Estimated by a model fitted to DFT

According to ML-predicted DFT-r2SCAN, V(Te)-mediated C(Te) diffusion in zinc blende ZnTe (space group F-43m) (doubly positive) has a migration barrier of 1.58 eV.
According to surrogate DFT-r2SCAN, V(C)-mediated Co(C) diffusion in 4H-SiC (space group P63mc) (net charge 0) has a migration barrier of 3.69 eV.
At the surrogate DFT-HSE06 level, Ga hopping between interstitial positions in diamond-cubic Si (space group Fd-3m) (net charge 0) shows a migration barrier of 1.22 eV.
According to ML-predicted DFT-HSE06, Co hopping between interstitial positions in θ-Al2O3 (space group C2/m) (doubly positive) has a migration barrier of 0.45 eV.
At the ML-predicted DFT-r2SCAN level, He migration by the interstitial mechanism in Rh (space group Fm-3m) (fcc) shows a migration barrier of 0.37 eV.
At the ML-estimated DFT-r2SCAN level, Ag hopping between interstitial positions in hexagonal La2O3 (space group P-3m1) (doubly positive) shows a migration barrier of 0.81 eV.
At the ML-estimated DFT-r2SCAN level, As hopping between interstitial positions in β-Si3N4 (space group P63/m) (net charge 0) shows a migration barrier of 0.26 eV.
According to estimated DFT-r2SCAN, Ti hopping between interstitial positions in wurtzite AlN (space group P63mc) (triply positive) has a migration barrier of 2.15 eV.